Surrogate-model predictions

We ran ML-r²SCAN+rVV10 on tetragonal Ni2B(110) grown on trigonal Te(10-10) (remark: this method failed a lab check: work of separation) and found that its W_sep is 2.65 J m⁻².

When P63/mcm Ti5Si3(10-10) on Fm-3m LiI(110) is calculated with ML-r²SCAN+rVV10 (remark: this method failed a lab check: work of separation), the W_sep is 1.05 J m⁻².

When Ba(110) on HfO2(001) (baddeleyite structure) is calculated with ML-r²SCAN+rVV10 (remark: this method failed a lab check: a work of adhesion's change between two substrates), the W_sep is 1.31 J m⁻².

We ran ML-r²SCAN+rVV10 on fcc Rh(111) grown on orthorhombic Cr3C2(100) and found that its W_sep is 5.31 J m⁻².

When Fm-3m Au(111) on P63/mmc ZrNi3(0001) is calculated with ML-r²SCAN+rVV10, the W_sep is 3.33 J m⁻².

We ran ML-r²SCAN+rVV10 on hexagonal CaIn2P2(0001) grown on wurtzite CuI(10-10) and found that its W_sep is 0.81 J m⁻².

When cubic V3Sn(100) grown on cubic Ta3Al2C(100) is calculated with ML-r²SCAN+rVV10, the W_sep is 4.79 J m⁻².

When Pm-3m HoHg(111) on Pm-3m TiIr3(111) is calculated with ML-r²SCAN+rVV10, the W_sep is 3.55 J m⁻².

We ran ML-r²SCAN+rVV10 on Pnma SrRuO3(010) on P21/m ZrSe3(101) (remark: this method failed a lab check: work of separation) and found that its W_sep is 0.98 J m⁻².

When cubic Rb2Te(111) grown on tetragonal ScVO4(100) is calculated with ML-r²SCAN+rVV10, the W_sep is 0.28 J m⁻².

When cubic Rb2O(111) grown on orthorhombic BaZnOS(011) is calculated with ML-r²SCAN+rVV10, the W_sep is 0.64 J m⁻².

We ran ML-r²SCAN+rVV10 on cubic ScSe(100) grown on cubic ScF3(110) (remark: this method failed a lab check: work of separation) and found that its W_sep is 0.76 J m⁻².

When hexagonal WN(0001) grown on hexagonal Nb5N6(0001) is calculated with ML-r²SCAN+rVV10, the W_sep is 3.8 J m⁻².

We ran ML-r²SCAN+rVV10 on tetragonal TiSb2(112) grown on TiO2(101) [P42/mnm] (remark: this method failed a lab check: work of separation) and found that its W_sep is 1.35 J m⁻².

When P4/mbm V3B2(100) on Fm-3m Li3Sb(100) is calculated with ML-r²SCAN+rVV10 (remark: this method failed a lab check: work of separation), the W_sep is 2.25 J m⁻².

We ran ML-r²SCAN+rVV10 on L10 MnPt(001) grown on tetragonal Ba2SnO4(001) (remark: this method failed a lab check: work of separation) and found that its W_sep is 1.11 J m⁻².

We ran ML-r²SCAN+rVV10 on trigonal HfTe2(0001) grown on monoclinic ZnWO4(110) (remark: this method failed a lab check: work of separation) and found that its W_sep is 0.38 J m⁻².

We ran ML-r²SCAN+rVV10 on orthorhombic RuB2(001) grown on orthorhombic AlTaO4(010) (remark: this method failed a lab check: work of separation) and found that its W_sep is 1.58 J m⁻².

We ran ML-r²SCAN+rVV10 on cubic YH2(110) grown on hexagonal TiB2(10-11) and found that its W_sep is 1.89 J m⁻².

We ran ML-r²SCAN+rVV10 on Pm-3m MgPd(100) on Fm-3m Au(111) and found that its W_sep is 2.72 J m⁻².

When rhombohedral RbSmO2(10-14) grown on phase III KNO3(11-20) is calculated with ML-r²SCAN+rVV10, the W_sep is 0.62 J m⁻².

We ran ML-r²SCAN+rVV10 on cubic ZrMo2(111) grown on hexagonal TaSi2(10-10) and found that its W_sep is 5.04 J m⁻².

When monoclinic Nb2Se3(10-1) grown on cubic LaPd3(110) is calculated with ML-r²SCAN+rVV10, the W_sep is 1.46 J m⁻².

We ran ML-r²SCAN+rVV10 on P6/mmm SrAg5(0001) on P63/mmc Ti2AlN(0001) and found that its W_sep is 3.12 J m⁻².